Properties predicted by machine learning for known or invented materials (not calculations).

ML-r2SCAN with hybrid band edges predicts that a SiGe channel with an amorphous Sn$_{0.9}$Hf$_{0.1}$O$_2$ dielectric (remark: a learned potential made the glass; this method failed a lab check) has an electron barrier of -1.0 eV.